Q: What does ML-r²SCAN give for Y4InSbO9 (Aea2)?
A: The r²SCAN energy gap without spin-orbit interaction is 2.94 eV.

Q: What does ML-r²SCAN give for SmGaCO (P63mc, #186)?
A: The in-plane electron effective mass m*ab is 0.32 m0.